Values estimated by a neural network for known or invented materials (not calculations).

We ran ML-r²SCAN on the (112) surface of Ca4Cd3Pb (space group I4/mmm) and found that its WF is 3.0 eV. We ran ML-r²SCAN on the (01-14) facet of Hf2In3Y2 (space group P-3c1, No. 165) and found that its WF is 3.8 eV.